# Approximate values from a learned model (not calculations)

With ML-r2SCAN with HSE06 band edges, we obtain for Al_Sn in Ba₆Nb₄O₁₈Sn in R3̄m, no. 166 (remark: further charges may be stable) a (0/-1) thermodynamic transition level above the valence band edge of 0.88 eV.
With ML-DFT-HSE06, we obtain for Sb_Se in InSe (indium monoselenide) in P6₃/mmc, no. 194 (remark: further charges may be stable) a (0/-1) thermodynamic transition level above the valence band edge of 0.31 eV.
Calculations on C on P's site in Zn2Si2As3P in C2 with ML-r2SCAN with HSE06 band edges (remark: further charges may be stable) yield a (0/-1) thermodynamic transition level above the valence band edge of 0.02 eV.
Calculations on V_Au in AuKSe in Cmcm, no. 63 with ML-r2SCAN+rVV10 with HSE06 band edges (remark: further charges may be stable) yield a (0/-1) thermodynamic transition level above the valence band edge of 0.51 eV.
With ML-r2SCAN with HSE06 band edges, we obtain for V_P in Ge₄MgMn₃P₈ in P1, no. 1 (remark: further charges may be stable) a (0/-1) thermodynamic transition level above the valence band edge of 0.74 eV.
With ML-DD-RSH-CAM, we obtain for Li on Mg's site in MgSnN2 in I-42d (remark: further charges may be stable) a (0/-1) thermodynamic transition level above the valence band edge of 1.18 eV.
With ML-DFT-HSE06, we obtain for Li_Se in Li₂Se₃Zr in P2₁, no. 4 (remark: further charges may be stable) a (0/-1) thermodynamic transition level above the valence band edge of 1.85 eV.
With ML-DFT-HSE06, we obtain for V_Al in Al₂LuO₆Y in Pmn2₁, no. 31 (remark: further charges may be stable) a (0/-1) thermodynamic transition level above the valence band edge of 1.28 eV.
Calculations on Ge on As's site in SrAs in P-62m with ML-DFT-HSE06 (remark: further charges may be stable) yield a (0/-1) thermodynamic transition level above the valence band edge of 0.53 eV.
With ML-DD-RSH-CAM, we obtain for C on P's site in IrP3 in Im-3 (remark: further charges may be stable) a (0/-1) thermodynamic transition level above the valence band edge of 0.00 eV.
With ML-DFT-HSE06, we obtain for K_Ba in AgBaTe₃Y in Cmcm, no. 63 (remark: further charges may be stable) a (0/-1) thermodynamic transition level above the valence band edge of 0.00 eV.
With ML-r2SCAN with HSE06 band edges, we obtain for Hᵢ in AuKO₅Y₂ in P4/mbm, no. 127 (remark: further charges may be stable) a (0/-1) thermodynamic transition level above the valence band edge of 2.73 eV.
With ML-r2SCAN with HSE06 band edges, we obtain for Mn on Ca's site in CaAl2Si2O8 in P-1 (remark: further charges may be stable) a (0/-1) thermodynamic transition level above the valence band edge of 5.78 eV.
With ML-DFT-HSE06, we obtain for Nb on Hf's site in Ba2HfO4 in I4/mmm (remark: further charges may be stable) a (0/-1) thermodynamic transition level above the valence band edge of 4.45 eV.
Calculations on N_Ge in GeSi₃ in P4̄m2, no. 115 with ML-DD-RSH-CAM (remark: further charges may be stable) yield a (0/-1) thermodynamic transition level above the valence band edge of 0.77 eV.
Calculations on N_S in AuBS₂ in C2/c, no. 15 with ML-r2SCAN+rVV10 with HSE06 band edges (remark: further charges may be stable) yield a (0/-1) thermodynamic transition level above the valence band edge of 0.51 eV.
With ML-r2SCAN with HSE06 band edges, we obtain for Mg_B in As₇B₈Sb in F4̄3m, no. 216 (remark: further charges may be stable) a (0/-1) thermodynamic transition level above the valence band edge of 0.27 eV.
Calculations on C_O in GaMgNO in Pca2₁, no. 29 with ML-r2SCAN with HSE06 band edges (remark: further charges may be stable) yield a (0/-1) thermodynamic transition level above the valence band edge of 2.28 eV.
Calculations on V_Se in SiSe₂ (silicon diselenide) in P2₁/c, no. 14 with ML-DD-RSH-CAM (remark: further charges may be stable) yield a (0/-1) thermodynamic transition level above the valence band edge of 3.28 eV.
With ML-DFT-HSE06, we obtain for Ni_Ge in Ag₂GeS₃ in Cmc2₁, no. 36 (remark: further charges may be stable) a (0/-1) thermodynamic transition level above the valence band edge of 0.37 eV.
With ML-r2SCAN+rVV10 with HSE06 band edges, we obtain for P_S in BaMnS₅Sc₂ in Amm2, no. 38 (remark: further charges may be stable) a (0/-1) thermodynamic transition level above the valence band edge of 0.74 eV.
Calculations on Li_Sr in GaS₅ScSr₂ in Ima2, no. 46 with ML-r2SCAN with HSE06 band edges (remark: further charges may be stable) yield a (0/-1) thermodynamic transition level above the valence band edge of 0.45 eV.
With ML-r2SCAN+rVV10 with HSE06 band edges, we obtain for N on Te's site in NaDyTe2 in Fd-3m (remark: further charges may be stable; 4f levels left out) a (0/-1) thermodynamic transition level above the valence band edge of 0.07 eV.
Calculations on V_Sb in Al₂GaSb₃ in Cc, no. 9 with ML-DFT-HSE06 (remark: further charges may be stable) yield a (0/-1) thermodynamic transition level above the valence band edge of 0.56 eV.
With ML-DFT-HSE06, we obtain for Sb on Se's site in BaAsSe3 in P21/c (remark: further charges may be stable) a (0/-1) thermodynamic transition level above the valence band edge of 1.27 eV.
With ML-r2SCAN+rVV10 with HSE06 band edges, we obtain for Mg_Al in chalcopyrite lithium aluminum telluride (remark: further charges may be stable) a (0/-1) thermodynamic transition level above the valence band edge of 0.46 eV.
Calculations on Oᵢ in BaTeO₄ (barium tellurate) in Pbcn, no. 60 with ML-r2SCAN with HSE06 band edges (remark: further charges may be stable) yield a (0/-1) thermodynamic transition level above the valence band edge of 2.74 eV.
Calculations on Zn_Ga in Ga₂MgN₄Si in I4̄2m, no. 121 with ML-DFT-HSE06 (remark: further charges may be stable) yield a (0/-1) thermodynamic transition level above the valence band edge of 0.60 eV.
Calculations on Sb_Te in BaCaTe₄ in P4/nbm, no. 125 with ML-DFT-HSE06 (remark: further charges may be stable) yield a (0/-1) thermodynamic transition level above the valence band edge of 0.05 eV.
With ML-DFT-HSE06, we obtain for Cr_Sc in In₇N₈Sc in Cm, no. 8 (remark: further charges may be stable) a (0/-1) thermodynamic transition level above the valence band edge of 1.78 eV.
With ML-r2SCAN with HSE06 band edges, we obtain for Ge_As in As₃Sr₂Zn₂ in C2/m, no. 12 (remark: further charges may be stable) a (0/-1) thermodynamic transition level above the valence band edge of 0.10 eV.
With ML-r2SCAN with HSE06 band edges, we obtain for Fe_Ge in AsCdGeP in Cc, no. 9 (remark: further charges may be stable) a (0/-1) thermodynamic transition level above the valence band edge of 0.27 eV.